Neural-network predictions for real and hypothetical materials (not calculations)

With ML-r2SCAN+rVV10, we obtain for monoclinic CrIn6Te4Se2 (space group Pm) an unscreened Drude ħω_p of 1.8 eV.